These calculated values have been blurred a little, so none is exact

[approximate HSE06] monoclinic HfO2, La-on-Hf substitution immediately neighbouring Lu at a site normally held by Hf (remark: the host may rearrange around La_Hf–Lu_Hf(+1); the host may rearrange around La_Hf(+1)): binding energy associated with La_Hf(+1) + Lu_Hf(0) → La_Hf–Lu_Hf(+1) = 0.96 eV
[approximate HSE06] diamond cubic Si [Fd-3m], Sb_Si-Cl_i complex (remark: Sb_Si–Cl_i(+2) is lower with its parts further apart): complex binding energy for total charge +2 = -0.32 eV